A machine-learned model estimated all of the following values to approximate the stated functional; they are not calculations or measurements. Some random noise has been added.

When interstitial H next to interstitial Zn in wurtzite ZnO (P63mc) is treated with ML-predicted HSE06, the binding energy (positive if they attract) (between neutral defects) is about 0.8 eV.
As for the Cd_{Sc}–P_{O} center in cubic O₃Sc₂ (Ia3̄, No. 206), the binding energy of the complex for neutral defects (energy released on pairing) with ML-predicted HSE06 comes out at 1.7 eV.
Our ML-predicted HSE06 estimate of the complex binding energy (neutral pair from neutral constituents, positive if bound) for the Ni-Fe pair (Ni$_{Ga}$–Fe$_{i}$) in CuAu-I ordered In$_{0.5}$Ga$_{0.5}$As (ordered arrangement of the alloy atoms) is about 1.3 eV.
This section concerns a molybdenum interstitial defect paired with cerium-site calcium in fluorite cerium dioxide, whose binding energy Eb (neutral pair from neutral constituents, positive means attraction) in ML-predicted HSE06 is about 3.7 eV.
If you need the pair binding energy (isolated defects minus complex) for neutral pair from neutral constituents for the complex formed by a magnesium-site vacancy and substitutional arsenic on the magnesium site in magnesia, ML-predicted HSE06 gives 5.7 eV.
Within the ML-predicted HSE06 approximation, the association energy for neutral pair from neutral constituents (energy cost of separating the pair) for the Hf_i–O_C center in cubic diamond (carbon) takes the value 6.96 eV.
With the ML-predicted HSE06 functional, the pairing energy (neutral defects, isolated defects minus complex) for a Si–P defect pair (SiO–PHf) in monoclinic HfZrO₄ (No. 7, an ordered alloy) works out to 6.1 eV.
Entry for Si on Ga's site next to interstitial Al in wurtzite GaN (P63mc): ML-predicted HSE06 pair binding energy for neutral defects (positive if bound) = 0.05 eV.
ML-predicted HSE06 puts the binding energy (positive if they attract) (between neutral defects) for Zr in an interstitial position next to a P substitutional on C (Zr_i–P_C) in 3C-silicon carbide at about 0.58 eV.
